Learned estimates of DFT results for materials that may not exist.

ML-r²SCAN on a learned potential's paths run on intermetallic Fe2BeAl [#107], migration of the iron interstitial, path: the easiest finished: migration barrier = 0.45 eV